# Predictions of a model fitted to DFT for possibly hypothetical materials

Calculations on bilayer V2PdSe4 with ML-r2SCAN+rVV10 (remark: this method failed a lab check) yield a separation work of 0.421 J m-2.

With ML-r2SCAN+rVV10, we obtain for PbP₂Se₆ in bilayer form (remark: this method failed a lab check) a separation work of 0.247 J m-2.

Calculations on SnPO₃F in bilayer form with ML-r2SCAN+rVV10 (remark: this method failed a lab check) yield a separation work of 0.312 J m-2.

Calculations on GePO₃F in bilayer form with ML-r2SCAN+rVV10 (remark: this method failed a lab check) yield a separation work of 0.277 J m-2.